ML estimates (not simulated directly).

ML-r²SCAN gives tetragonal Hf$_2$MnCu in P4/mmm, No. 123 a negative of the ratio of the real to the imaginary part of the permittivity at 633 nm of 0.1.
ML-r²SCAN gives tetragonal CaGaN in P4/nmm, No. 129 a negative of the ratio of the real to the imaginary part of the permittivity at 633 nm of 0.5.